Rough figures, taken from calculations and perturbed at random

## HfO2 (Pca21), Al-on-Hf substitution adjacent to Sr at a site normally held by Hf
approximate HSE06 results
remark: the host may rearrange around Al_Hf–Sr_Hf(0); the host may rearrange around Al_Hf–Sr_Hf(-1)
transition level below conduction band (0/-1): 5.09 eV

## alpha-quartz SiO2, Si monovacancy directly beside the C_Si substitutional defect
approximate HSE06 results
remark: the host may rearrange around C_Si–v_Si(-1); C_Si–v_Si(-2) has rearranged away from the named sites; the host may rearrange around C_Si–v_Si(-2); C_Si–v_Si(-2) may not be converged; C_Si–v_Si can rearrange into a lower defect
-1/-2 transition level relative to the CBM (downward): 3.83 eV

## rock-salt MgO, complex of a B atom occupying a Mg site and Na in place of one Mg atom
approximate HSE06 results
ε(0/-1) measured down from the conduction band edge: -0.28 eV

## wurtzite GaN, Sc substituting for Ga paired with a vacant N site
approximate HSE06 results
E_C − ε(+2/+1): 2.51 eV

## germanium, 1NN complex of a single C atom replacing Ge with the Ge monovacancy
approximate HSE06 results
transition level below conduction band (-1/-2): 0.15 eV

## θ-Al2O3 (C2/m), Ga replacing an Al atom next to a vacancy on the O site
approximate HSE06 results
remark: Ga_Al–v_O(+2) has rearranged away from the named sites
transition level below conduction band (+2/0): 3.97 eV